| crystal | functional | remark | static dielectric constant ε0 |
|---|---|---|---|
| amorphous Se0.57In0.24Sb0.13As0.06 | ML-r²SCAN | a learned potential made the glass | 23 |
| amorphous Si51Bi49 oxide | ML-r²SCAN | a learned potential made the glass | 13 |
| amorphous Al52Ta28Si20 oxide | ML-r²SCAN | a learned potential made the glass | 9 |
| amorphous Hf0.49Y0.23Ge0.2Al0.08O1.85 | ML-r²SCAN | a learned potential made the glass | 16 |
| amorphous Se0.47As0.31Pb0.12Sb0.1 | ML-r²SCAN | a learned potential made the glass | 21 |
| amorphous Hf19.9Al14.2Ta1.4O64.5 | ML-r²SCAN | a learned potential made the glass | 15 |
| amorphous Si0.53Mg0.4Al0.07O1.57 | ML-r²SCAN | a learned potential made the glass | 6.5 |
| amorphous Zr75C19Al6 oxynitride with 40% N | ML-r²SCAN | a learned potential made the glass | 25 |